Rough figures, taken from calculations and perturbed at random

Q: What does approximate DFT-HSE06 give for the N-Ge pair (N_i–Ge_Ga) in hexagonal gallium nitride?
A: The complex binding energy for neutral defects (> 0 is attractive) is 0.97 eV.

Q: What does approximate DFT-HSE06 give for the Zr-S pair (Zr_Hf–S_O) in monoclinic hafnium oxide?
A: The complex binding energy for S_O[+4] + Zr_Hf[0] ⇌ (S_O–Zr_Hf)[+4] (> 0 is attractive) is -0.37 eV.

Q: What does approximate DFT-HSE06 give for the vacancy-Si pair (V_In–Si_Ga) in IGZO (InGaZnO4) (P2/m) (alloy in an ordered configuration) (remark: Si_Ga–v_In(+2) can rearrange into a lower defect; the host may rearrange around Si_Ga–v_In(+2); a lower state of Si_Ga–v_In(+2) may be missing; Si_Ga–v_In can rearrange into a lower defect; the host may rearrange around v_In(0))?
A: The complex binding energy for Fermi level at the valence band maximum (> 0 is attractive) is 0.82 eV.

Q: What does approximate DFT-HSE06 give for C on O's site next to interstitial H in α-Al2O3 (R-3c)?
A: The complex binding energy for C_O[-1] + H_i[+1] ⇌ (C_O–H_i)[0] (> 0 is attractive) is 2.75 eV.

Task: estimate the approximate DFT-HSE06 result for the vacancy-Zr pair (V_Y–Zr_Y) in cubic yttrium oxide (Ia-3) (remark: at or just beyond a band edge in HSE06).
Answer: (-2/-3) CTL above the VBM 5.98 eV

Q: What does approximate DFT-HSE06 give for the Ta-N pair (Ta_Zr–N_O) in baddeleyite (zirconia) (remark: N_O–Ta_Zr(+6) may not be converged)?
A: The complex binding energy for N_O[+5] + Ta_Zr[+1] ⇌ (N_O–Ta_Zr)[+6] (> 0 is attractive) is -0.82 eV.

Q: What does approximate DFT-r2SCAN give for K migration by the interstitial mechanism in C (Fd-3m) (diamond-cubic, charge +1)?
A: The migration barrier in all three dimensions is 2.15 eV.

Task: estimate the approximate DFT-r2SCAN result for Al hopping between interstitial positions in zinc-blende gallium antimonide (singly positive).
Answer: migration barrier in all three dimensions 1.99 eV